Machine-learning estimates, not calculations

Compound & Space group & System & Functional & Remark & Result \\
\hline
4H-SiC & - & $\mathrm{N_{C}}$–$\mathrm{Re_{C}}$ center & ML-predicted HSE06 & shallow levels aren't counted & transition level ε(3+/4+) measured from the VBM 0.6 eV \\
monoclinic HfO$_2$ & P2$_1$/c & $\mathrm{K_{Hf}}$–$\mathrm{S_{O}}$ center & ML-estimated HSE06 & shallow levels aren't counted & transition level ε(+/3+) measured from the VBM 1.68 eV \\
ceria (CeO$_2$) & - & $\mathrm{V_{O}}$–$\mathrm{F_{i}}$ center & ML-predicted HSE06 & shallow levels aren't counted & transition level ε(0/+) measured from the VBM 3.09 eV \\
α-Al$_2$O$_3$ & R$\bar{3}$c & $\mathrm{F_{O}}$–$\mathrm{Sn_{Al}}$ center & ML-predicted HSE06 & shallow levels aren't counted & transition level ε(4-/2-) measured from the VBM 8.02 eV \\
hexagonal GeO$_2$ & - & $\mathrm{F_{O}}$–$\mathrm{Nb_{Ge}}$ center & estimated HSE06 & shallow levels aren't counted & transition level ε(0/2+) measured from the VBM 3.2 eV \\
HfSiO4 & I41/amd & Ta on Si's site next to Zn on Hf's site & ML-HSE06 & shallow levels aren't counted & transition level ε(2-/-) measured from the VBM 6.31 eV \\
wurtzite GaN & P63mc & La on Ga's site next to Sr on Ga's site & ML-HSE06 & shallow levels aren't counted & transition level ε(0/+) measured from the VBM 0.38 eV \\
HfZrO4 & Pc & W on Zr's site next to interstitial Li, an ordered alloy & ML-estimated HSE06 & shallow levels aren't counted & transition level ε(3-/2-) measured from the VBM 5.2 eV \\
α-Ge & - & $\mathrm{Ag_{Ge}}$–$\mathrm{Sn_{Ge}}$ center & ML-HSE06 & shallow levels aren't counted & transition level ε(2-/-) measured from the VBM 0.67 eV \\
rutile TiO2 & P42/mnm & Fe on Ti's site next to Y on Ti's site & ML-predicted HSE06 & shallow levels aren't counted & transition level ε(3-/2-) measured from the VBM 3.16 eV \\
cubic Y$_2$O$_3$ & Ia$\bar{3}$ & $\mathrm{La_{Y}}$–$\mathrm{N_{O}}$ center & ML-HSE06 & shallow levels aren't counted & transition level ε(2+/4+) measured from the VBM 1.24 eV \\
β-Ga$_2$O$_3$ & C2/m & $\mathrm{Be_{Ga}}$–$\mathrm{P_{O}}$ center & surrogate HSE06 & shallow levels aren't counted & transition level ε(2+/4+) measured from the VBM 1.99 eV \\
alpha-quartz SiO$_2$ & - & $\mathrm{Na_{Si}}$–$\mathrm{O_{i}}$ center & ML-HSE06 & shallow levels aren't counted & transition level ε(+/2+) measured from the VBM 0.82 eV \\
tetragonal SrTiO$_3$ & - & $\mathrm{Al_{Sr}}$–$\mathrm{Si_{Sr}}$ center & ML-predicted HSE06 & shallow levels aren't counted & transition level ε(+/3+) measured from the VBM 3.02 eV \\
MgO & Fm$\bar{3}$m & $\mathrm{N_{O}}$–$\mathrm{Cu_{i}}$ center & surrogate HSE06 & shallow levels aren't counted & transition level ε(2-/0) measured from the VBM 6.36 eV \\
sinoite (Si$_2$N$_2$O) & - & $\mathrm{Ge_{Si}}$–$\mathrm{La_{Si}}$ center & ML-predicted HSE06 & shallow levels aren't counted & transition level ε(2-/-) measured from the VBM 6.25 eV \\